Machine-learning estimates for real and hypothetical materials:

We ran ML-r2SCAN+rVV10 with HSE06 band edges on tetragonal MnIr (112) on rosiaite-type PbSb2O6 (11-20) (remark: this method failed a lab check) and found that its Schottky barrier to the conduction band is 1.19 eV.
We ran ML-r2SCAN+rVV10 with HSE06 band edges on 1T-PtTe2 (0001) on tetragonal AlInAs2 (112) [zincblende (110)] (remark: this method failed a lab check) and found that its Schottky barrier to the conduction band is 0.73 eV.
We ran ML-r2SCAN+rVV10 with HSE06 band edges on face-centered cubic Pt (111) on orthorhombic BaNb2O6 (010) (remark: this method failed a lab check) and found that its Schottky barrier to the conduction band is 1.01 eV.
When orthorhombic Ag3Sn (021) on cubic ZnS (111)B, fit 4 is calculated with ML-r2SCAN+rVV10 with HSE06 band edges (remark: this method failed a lab check), the Schottky barrier to the conduction band is 1.86 eV.
We ran ML-r2SCAN+rVV10 with HSE06 band edges on body-centered cubic Nb (110) on trigonal CaMg2N2 (0001) (remark: this method failed a lab check) and found that its Schottky barrier to the conduction band is 1.62 eV.
When hexagonal Ta2GaC (0001) on cubic SrS (100) is calculated with ML-r2SCAN+rVV10 with HSE06 band edges (remark: this method failed a lab check), the Schottky barrier to the conduction band is 0.15 eV.
We ran ML-r2SCAN+rVV10 with HSE06 band edges on cubic YMg (111) on orthorhombic FeP2 (010), fit 3 (remark: this method failed a lab check) and found that its Schottky barrier to the conduction band is 0.40 eV.
When face-centered cubic Au (100) on tetragonal MgF2 (100) is calculated with ML-r2SCAN+rVV10 with HSE06 band edges (remark: this method failed a lab check), the Schottky barrier to the conduction band is 2.95 eV.
When tetragonal MoSi2 (001) on orthorhombic MgTe2O5 (010) is calculated with ML-r2SCAN+rVV10 with HSE06 band edges (remark: this method failed a lab check), the Schottky barrier to the conduction band is 1.56 eV.
When MgCu2-type ZrW2 (111) on tetragonal MgF2 (110) is calculated with ML-r2SCAN+rVV10 with HSE06 band edges (remark: this method failed a lab check), the Schottky barrier to the conduction band is 2.25 eV.
We ran ML-r2SCAN+rVV10 with HSE06 band edges on Pmmn Cu3Sn(100) on Pa-3 SrN2O6(111) (remark: this method failed a lab check) and found that its Schottky barrier to the conduction band is 0.80 eV.
We ran ML-r2SCAN+rVV10 with HSE06 band edges on orthorhombic Pd2B (110) on cubic spinel ZnAl2S4 (111) (remark: this method failed a lab check) and found that its Schottky barrier to the conduction band is 1.79 eV.
We ran ML-r2SCAN+rVV10 with HSE06 band edges on 3C-Ag (110) on orthorhombic SiSe2 (010) (remark: this method failed a lab check) and found that its Schottky barrier to the conduction band is 0.33 eV.
We ran ML-r2SCAN+rVV10 with HSE06 band edges on tetragonal Ti4O5 (101) on cubic BAs (110) (remark: this method failed a lab check) and found that its Schottky barrier to the conduction band is 1.46 eV.
We ran ML-r2SCAN+rVV10 with HSE06 band edges on face-centered cubic Al (111) on rhombohedral AlF3 (0001) (remark: this method failed a lab check) and found that its Schottky barrier to the conduction band is 2.90 eV.
When P63/mmc PtSb(10-11) on P42/mmc PtS(100) is calculated with ML-r2SCAN+rVV10 with HSE06 band edges (remark: this method failed a lab check), the Schottky barrier to the conduction band is 0.90 eV.
When B1 HoS (100) on tetragonal PbTiO3 (100) is calculated with ML-r2SCAN+rVV10 with HSE06 band edges (remark: this method failed a lab check; 4f levels left out), the Schottky barrier to the conduction band is 0.08 eV.
We ran ML-r2SCAN+rVV10 with HSE06 band edges on α-Co2Si (100) on orthorhombic BaZnF4 (010) (remark: this method failed a lab check) and found that its Schottky barrier to the conduction band is 1.42 eV.
When D019 Ti3Al (0001) on orthorhombic ZnCl2 (110) is calculated with ML-r2SCAN+rVV10 with HSE06 band edges (remark: this method failed a lab check), the Schottky barrier to the conduction band is 1.16 eV.
We ran ML-r2SCAN+rVV10 with HSE06 band edges on CrSi2-type TaGe2 (0001) on low-pressure Mg3BN3 (10-10) (remark: this method failed a lab check) and found that its Schottky barrier to the conduction band is 0.77 eV.
When I4/mmm ZrH2(112) on F-43m GaAs(110) is calculated with ML-r2SCAN+rVV10 with HSE06 band edges (remark: this method failed a lab check), the Schottky barrier to the conduction band is 0.78 eV.
When Fm-3m Co2FeAl(100) on P-4m2 AlInP2(112) [zincblende (110)] is calculated with ML-r2SCAN+rVV10 with HSE06 band edges (remark: this method failed a lab check), the Schottky barrier to the conduction band is 0.99 eV.
When CrSi2-type NbGe2 (10-10) on orthorhombic SrCO3 (100) is calculated with ML-r2SCAN+rVV10 with HSE06 band edges (remark: this method failed a lab check), the Schottky barrier to the conduction band is 2.19 eV.
When cubic Nb3Sn (110) on cubic C (111) is calculated with ML-r2SCAN+rVV10 with HSE06 band edges (remark: this method failed a lab check), the Schottky barrier to the conduction band is 4.09 eV.
We ran ML-r2SCAN+rVV10 with HSE06 band edges on 3C-Ag (110) on tetragonal PrOBr (001) (remark: this method failed a lab check; 4f levels left out) and found that its Schottky barrier to the conduction band is 1.33 eV.
We ran ML-r2SCAN+rVV10 with HSE06 band edges on cubic LaRh2 (100) on palmierite-type Ba3V2O8 (0001) (remark: this method failed a lab check) and found that its Schottky barrier to the conduction band is 0.61 eV.
When hexagonal Mg (0001) on hexagonal InGaO3 (11-20) is calculated with ML-r2SCAN+rVV10 with HSE06 band edges (remark: this method failed a lab check), the Schottky barrier to the conduction band is -0.28 eV.
We ran ML-r2SCAN+rVV10 with HSE06 band edges on hexagonal close-packed Os (10-10) on cubic Sc4C3 (110) (remark: this method failed a lab check) and found that its Schottky barrier to the conduction band is 0.89 eV.
When Fm-3m Co2MnGa(110) on I4/mmm SnF4(001) is calculated with ML-r2SCAN+rVV10 with HSE06 band edges (remark: this method failed a lab check), the Schottky barrier to the conduction band is 0.08 eV.
When tetragonal Ta2Se (001) on hexagonal InN (10-10) is calculated with ML-r2SCAN+rVV10 with HSE06 band edges (remark: this method failed a lab check), the Schottky barrier to the conduction band is -0.71 eV.
We ran ML-r2SCAN+rVV10 with HSE06 band edges on tetragonal Sn (100) on tetragonal LaCuOS (102) (remark: this method failed a lab check) and found that its Schottky barrier to the conduction band is 1.85 eV.
When hexagonal Zr (10-11) on pyrite-type PtAs2 (100) is calculated with ML-r2SCAN+rVV10 with HSE06 band edges (remark: this method failed a lab check), the Schottky barrier to the conduction band is 0.30 eV.